Surrogate-model predictions

Crystal, Functional, Remark, Work of separation [J/m²]
tetragonal Rb₂CaH₄(001)/cubic RbBr(100) interface, ML-predicted r2SCAN+rVV10, -, 0.19
Fm-3m Ni(100) on F-43m InP(110), ML-predicted r2SCAN+rVV10, this method failed a lab check: work of separation, 2.95